Formula & Theory & Remark & Estimated E_gap (excl. tail states) [eV] \\
\hline
non-crystalline germanium-silicon-arsenic-tellurium-selenium (15 at.% Ge, 9 at.% Si, 18 at.% As, 13 at.% Te and 45 at.% Se) & ML-r2SCAN+D3 & a learned potential made the glass & 1.53 \\